In place of calculations or measurements, all entries below give a machine-learned model's estimate of what the named method would yield. Some random noise has been added.

Note on interstitial C held at a vacant site bordered by two Se in substitutional positions in Ge (remark: all defects neutral): interstitial trapping energy with ML-predicted HSE06 is about 1.90 eV.
The ML-predicted HSE06 functional places the neutral-interstitial binding energy for Pd at an interstitial site attached to a dopant-vacancy complex of composition Sb2V in Si-I at 2.9 eV.
The short answer is that the ML-predicted HSE06 interstitial trapping energy for an interstitial Ag atom attached to the Si4V complex in diamond-cubic Ge (Fd-3m) (remark: all defects neutral) is 3.7 eV.
The ML-predicted HSE06 total binding energy (energy released on assembling the neutral cluster from isolated neutral defects) for a dopant-vacancy complex of composition BeAl2V in diamond cubic Si (Fd-3m) is 4.0 eV.
In the ML-predicted HSE06 description of diamond-cubic Ge containing the Ta_i defect attached to the dopant-decorated vacancy GaV, the sequential binding energy (energy with which the preformed neutral cluster holds one further neutral interstitial) is 3.23 eV.
Question: For a complex of Cu on a lattice site and Co on a lattice site in diamond cubic silicon, what is the binding energy (positive if they attract) (between neutral defects) in ML-predicted HSE06? Answer: 0.45 eV.
For a system consisting of the Ca_Si-Pt_Si associate in diamond cubic silicon, the ML-predicted HSE06 binding energy (positive if they attract) (between neutral defects) is about 1.5 eV.
The ML-predicted HSE06 prediction for the binding energy of the added interstitial of one Cl atom in an interstitial position attached to a vacancy with one Bi on neighbouring lattice sites in diamond cubic Si (Fd-3m, #227) (remark: all defects neutral) is about 3.2 eV.
Checked the ML-predicted HSE06 binding energy E_b (neutral defects, positive means attraction) for Na_Ge–Na_i in Ge and got 1.59 eV.
